Calculated results with some random noise added

At the approximate HSE06 level, Sn on C's site next to a vacancy of C in diamond (C) shows a +1/0 charge-state transition energy above the VBM of 0.97 eV.